# Values estimated by a neural network for possibly hypothetical materials (not calculations)

Calculations on yttrium zinc chromium sulfide (YZn2Cr3S8) (space group R-3m, no. 166) with ML-HSE06 yield an ε∞ of 6.98.

Calculations on lithium cobalt tin oxide (Li4CoSnO6) (space group C2, no. 5) with ML-r²SCAN+U yield an ε∞ of 4.71.

With ML-HSE06, we obtain for C9H11N3O4 (space group P21, no. 4) an ε∞ of 2.76.

With ML-r2SCAN, we obtain for strontium magnesium selenide (Sr4MgSe5) (space group P-1, no. 2) an ε∞ of 4.95.